Surrogate-model predictions

According to ML-HSE06, the As_Si-Be_i pair in SiGe, ordered as zinc blende (the real alloy is random) has a complex binding energy for total charge +1 of 0.16 eV.
According to ML-predicted r2SCAN, Cr migration by the interstitial mechanism in LaAlO3 (R-3c) (rhombohedral, charge +1) has an energy barrier for diffusion (excluding formation) of 1.81 eV.
According to ML-estimated HSE06, Si on the Ga site paired with W at a Ga site in alpha-GaN (remark: shallow levels aren't counted) has a charge transition level (+1/0) below the conduction band minimum of 0.03 eV.
At the ML-predicted HSE06 level, a complex of a single Y atom replacing Hf and substitutional C on the O site at nearest-neighbour separation in hafnon (HfSiO4) (remark: shallow levels aren't counted) shows a depth of the 0/-1 level below the CBM of 3.88 eV.
According to surrogate HSE06, Si substituting for O next to substitutional Al on the Zr site in baddeleyite (ZrO2) has a binding energy (attraction positive) for Al_Zr(-1) + Si_O(+6) → Al_Zr–Si_O(+5) of 3.14 eV.
According to ML-HSE06, a single Be atom replacing Hf and Li occupying one Hf site side by side in Hf0.5Zr0.5O2 in hafnia's polar orthorhombic form, with Hf and Zr in alternate (001) planes has a complex binding energy with E_F at mid-gap of -0.51 eV.
At the surrogate HSE06 level, Y on Si's site next to a vacancy of Si in Si2N2O (Cmc21) (remark: shallow levels aren't counted) shows a -3/-4 level relative to the VBM of 4.61 eV.
At the ML-predicted HSE06 level, Cu on the Si site paired with substitutional Se on the Si sublattice in diamond cubic Si (Fd-3m) shows a binding energy for Cu_Si(-1) + Se_Si(+1) → Cu_Si–Se_Si(0) of 2.14 eV.